Machine-learning estimates, not calculations

Formula & Space group & System & Theory & Migration barrier [eV] \\
\hline
tetragonal zirconia & - & migration of the aluminum interstitial, charge state +3 & ML-predicted HSE06 hybrid DFT & 2.11 \\
SiC & F-43m & I migration by the interstitial mechanism, 3C, charge +1 & surrogate HSE06 hybrid DFT & 1.75 \\
AlAs (aluminum arsenide) & - & migration of the zirconium interstitial, charge state +4 & surrogate HSE06 hybrid DFT & 2.14 \\
zinc blende boron nitride & - & migration of the ruthenium interstitial, charge state +2 & ML-estimated r2SCAN meta-GGA & 3.1 \\